These calculated values have been blurred a little, so none is exact

Within approximate HSE, Si on Hf's site next to interstitial O in monoclinic HfO2 (P21/c) is found to have an association energy (energy cost of separating the pair) for neutral pair from neutral constituents of 0.5 eV.

P substituting for C paired with the Si vacancy in 4H-SiC was studied in approximate HSE (remark: P_C–v_Si(0) can rearrange into a lower defect; P_C–v_Si can rearrange into a lower defect; v_Si can rearrange into a lower defect), where its association energy (energy cost of separating the pair) for p-type limit, E_F = E_v equals 1.5 eV.

O substituting for S paired with Se substituting for S in molybdenite (MoS2) (No. 194) was studied in approximate HSE, where its association energy (energy cost of separating the pair) for neutral pair from neutral constituents equals -0.26 eV.

Antisite Ga on the Sb sublattice paired with the Sb vacancy in cubic GaSb was studied in approximate HSE (remark: Ga_Sb–v_Sb can rearrange into a lower defect; v_Sb can rearrange into a lower defect), where its association energy (energy cost of separating the pair) for (Ga_{Sb}-V_{Sb})′ formed from Ga_{Sb}′′ + V_{Sb}^• equals 0.7 eV.

Within approximate HSE, Ga substituting for Si paired with an interstitial Li atom in α-quartz SiO2 (remark: Ga_Si–Li_i can rearrange into a lower defect) is found to have an association energy (energy cost of separating the pair) for (Ga_{Si}-Li_{i})^• formed from Ga_{Si}^× + Li_{i}^• of 0.34 eV.

Within approximate HSE, La substituting for Ca paired with the Ca vacancy in fluorite CaF2 is found to have an association energy (energy cost of separating the pair) for (La_{Ca}-V_{Ca})′ formed from La_{Ca}^• + V_{Ca}′′ of 1.07 eV.

Within approximate HSE, Hf substituting for In paired with an interstitial H atom in InGaZnO4 (No. 10) (alloy in an ordered configuration) is found to have an association energy (energy cost of separating the pair) for (Hf_{In}-H_{i})^•• formed from Hf_{In}^• + H_{i}^• of 0.46 eV.

Nb substituting for W paired with an interstitial H atom in 2H-WSe2 was studied in approximate HSE, where its association energy (energy cost of separating the pair) for (Nb_{W}-H_{i})^× formed from Nb_{W}′ + H_{i}^• equals 0.3 eV.

Within approximate HSE, a vacancy of O next to a vacancy of O in ZrSiO4 (I41/amd) is found to have an association energy (energy cost of separating the pair) for p-type limit, E_F = E_v of 0.58 eV.

Zn substituting for In paired with an interstitial H atom in c-In2O3 was studied in approximate HSE (remark: the host may rearrange around Zn_In(+1)), where its association energy (energy cost of separating the pair) for Fermi level at the host's own trapped hole's level equals 0.44 eV.

The Al vacancy paired with the O vacancy in θ-Al2O3 (No. 12) was studied in approximate HSE, where its association energy (energy cost of separating the pair) for (V_{Al}-V_{O})^•• formed from V_{Al}^× + V_{O}^•• equals 1.74 eV.

F substituting for O paired with the O vacancy in HfSiO4 (No. 141) was studied in approximate HSE, where its association energy (energy cost of separating the pair) for neutral pair from neutral constituents equals 0.63 eV.

Within approximate HSE, F substituting for O paired with the O vacancy in rutile GeO2 (No. 136) is found to have an association energy (energy cost of separating the pair) for neutral pair from neutral constituents of 0.17 eV.

Be substituting for B paired with the N vacancy in c-BN was studied in approximate HSE (remark: Be_B–v_N(-2) has rearranged away from the named sites; v_N can rearrange into a lower defect), where its association energy (energy cost of separating the pair) for (Be_{B}-V_{N})′′ formed from Be_{B}′ + V_{N}′ equals 0.48 eV.

Ca substituting for Zr paired with F substituting for O in baddeleyite (ZrO2) was studied in approximate HSE (remark: the host may rearrange around Ca_Zr–F_O(+1); the host may rearrange around Ca_Zr(0)), where its association energy (energy cost of separating the pair) for (Ca_{Zr}-F_{O})^• formed from Ca_{Zr}^× + F_{O}^• equals -0.03 eV.

Within approximate HSE, Al substituting for Ga paired with As substituting for N in hexagonal GaN is found to have an association energy (energy cost of separating the pair) for (Al_{Ga}-As_{N})^• formed from Al_{Ga}^× + As_{N}^• of -0.09 eV.

Within approximate HSE, Ge substituting for Y paired with N substituting for O in cubic Y2O3 is found to have an association energy (energy cost of separating the pair) for neutral pair from neutral constituents of 3.09 eV.

Ge substituting for Ga paired with Zr substituting for Ga in β-Ga2O3 was studied in approximate HSE, where its association energy (energy cost of separating the pair) for neutral pair from neutral constituents equals -0.56 eV.

Hf substituting for Al paired with Hf substituting for Al in wurtzite AlN (No. 186) was studied in approximate HSE, where its association energy (energy cost of separating the pair) for (Hf_{Al}-Hf_{Al})^•• formed from Hf_{Al}^• + Hf_{Al}^• equals -0.56 eV.

Within approximate HSE, Te substituting for As paired with Zn substituting for Ga in CuAu-type InGaAs2 (alloy in an ordered configuration) is found to have an association energy (energy cost of separating the pair) for E_F = E_v + E_g/2 of 0.46 eV.

Within approximate HSE, As substituting for Si paired with the Ge vacancy in zinc-blende SiGe (No. 216) (alloy in an ordered configuration) (remark: As_Si–v_Ge(0) can rearrange into a lower defect; v_Ge(0) can rearrange into a lower defect) is found to have an association energy (energy cost of separating the pair) for neutral pair from neutral constituents of 2.19 eV.

Within approximate HSE, N on O's site next to N on O's site in Si2N2O (Cmc21) is found to have an association energy (energy cost of separating the pair) for (N_{O}-N_{O})^× formed from N_{O}^× + N_{O}^× of 0.64 eV.

F substituting for O paired with Ga substituting for Sn in cassiterite (SnO2) was studied in approximate HSE, where its association energy (energy cost of separating the pair) for (F_{O}-Ga_{Sn})^• formed from F_{O}^• + Ga_{Sn}^× equals 0.55 eV.

Within approximate HSE, Mg at a substitutional site paired with O at a substitutional site in diamond (C) is found to have an association energy (energy cost of separating the pair) for (Mg_{C}-O_{C})^× formed from Mg_{C}^× + O_{C}^× of 5.79 eV.

Al substituting for Hf paired with La substituting for Zr in HfZrO4 (No. 7) (alloy in an ordered configuration) was studied in approximate HSE (remark: Al_Hf–La_Zr can rearrange into a lower defect), where its association energy (energy cost of separating the pair) for (Al_{Hf}-La_{Zr})′′ formed from Al_{Hf}′ + La_{Zr}′ equals 0.26 eV.

Mg substituting for Sc paired with Mg substituting for Sc in cubic Sc2O3 was studied in approximate HSE (remark: the host may rearrange around Mg_Sc–Mg_Sc(+2); the host may rearrange around Mg_Sc(+1)), where its association energy (energy cost of separating the pair) for (Mg_{Sc}-Mg_{Sc})^•• formed from Mg_{Sc}^• + Mg_{Sc}^• equals 0.61 eV.

Ga at a substitutional site paired with Pt at a substitutional site in diamond cubic Si (No. 227) was studied in approximate HSE, where its association energy (energy cost of separating the pair) for E_F = E_v + E_g/2 equals 0.38 eV.

S substituting for As paired with the As vacancy in zinc-blende GaAs was studied in approximate HSE (remark: the host may rearrange around S_As–v_As(0); S_As–v_As can rearrange into a lower defect; v_As can rearrange into a lower defect), where its association energy (energy cost of separating the pair) for E_F = E_v + E_g/2 equals 0.15 eV.

Within approximate HSE, Ge on Si's site next to interstitial O in beta-Si3N4 (P63/m) is found to have an association energy (energy cost of separating the pair) for p-type limit, E_F = E_v of -0.13 eV.

C substituting for As paired with C substituting for As in zinc-blende AlAs (No. 216) was studied in approximate HSE, where its association energy (energy cost of separating the pair) for (C_{As}-C_{As})′′ formed from C_{As}′ + C_{As}′ equals -0.65 eV.